Values estimated by a neural network for known or invented materials

1. crystalline Ni3Al on amorphous ZrO2: ML-r2SCAN (remark: a learned potential made the glass) unrelaxed work of separation 1.83 J/m²
2. Li₃Se₂S (101̄0) [P6̄2m, hexagonal]: ML-r2SCAN surface energy 0.29 J/m2
3. film of BiAlO₃ (112̄0) (R3c) on hafnium disulfide (0001) (P3̄m1): ML-r2SCAN+rVV10 with HSE06 band edges valence offset (film less substrate) -0.74 eV
4. palladium (111)/osmium diboride (210) stack: ML-r2SCAN+rVV10 (remark: this method failed a lab check) work of separation 3.66 J/m²
5. strontium titanate/calcium stannate heterostructure, (001) orientation, at the in-plane lattice constant of NdScO₃: an ML model of a dielectric-dependent hybrid + spin-orbit coupling (remark: this method failed a lab check) hole barrier from the first layer into the second 1.11 eV
6. La₄CoZn [F4̄3m, cubic]: ML-r2SCAN phonon-limited resistivity at 300 K 274 μΩ cm
7. TeSeF [P-1]: ML-r2SCAN+rVV10 (remark: without LO-TO splitting) highest zone-center phonon frequency 352 cm-1
8. Re₃Cr–a-SiO₂ interface: ML-r2SCAN (remark: a learned potential made the glass; this method failed a lab check) effective work function 4.22 eV
9. Y₂Cr₃Fe [P2/m, monoclinic]: ML-r2SCAN plasma frequency 1.89 eV
10. iridium (001)/Al-terminated Nb₂AlC (0001) stack: ML-r2SCAN+rVV10 (remark: this method failed a lab check) work of separation 5.58 J/m²
11. HfSiSe [P4/nmm, tetragonal]: ML-r2SCAN bulk modulus 71 GPa
12. VPd₃–boron arsenide (001) interface: ML-r2SCAN with HSE06 band edges (remark: this method failed a lab check) electron barrier 1.40 eV
13. TlNbO3 [P21/c]: ML-r2SCAN electronic permittivity 5.51
14. bilayer CuSe₂Cl: ML-r2SCAN+rVV10 (remark: this method failed a lab check) work of separation 0.284 J/m²
15. Tl2SiS3 [C2/c], (11-1) surface, from the bulk band edges: ML-HSE06 ionization energy 5.43 eV
16. largely disordered Hf3Zn on amorphous Al2O3 with 2 O/nm² between them: ML-r2SCAN (remark: a learned potential made the glass; this method failed a lab check) effective work function 3.67 eV
17. Ga₃AlP₄ [I4̄2m, tetragonal], Sr-for-Ga substitution: ML-HSE06 (remark: further charges may be stable) transition level above valence band (0/-1) 0.39 eV
18. K₅Ta₃Nb₃Pb₂ (0001) [P3̄1m, trigonal]: ML-r2SCAN surface energy 0.12 J/m2
19. FrCo₂IrRhF₁₂ [P1, triclinic]: ML-r2SCAN+U mean electron effective mass 19.8 m_e
20. La₂TiNbN₅ [Cmc2₁, orthorhombic], V_N migration, ion charge: -3, path: the easiest: ML-r2SCAN on a learned potential's paths migration barrier 1.17 eV
21. TiTa₅Mo₄ [P4/mmm, tetragonal], neutral Mo monovacancy, molybdenum chemical potential at its upper limit: ML-r2SCAN formation energy 3.02 eV
22. Ta₄ReC₄ [I4/m, tetragonal]: ML-r2SCAN shear modulus 182 GPa
23. K₂LaMnO₄ [P2₁/m, monoclinic]: ML-r2SCAN+U hole mass 6.4 m_e
24. InF₃ [Pm3̄m, cubic]: ML-r2SCAN static dielectric constant 5.53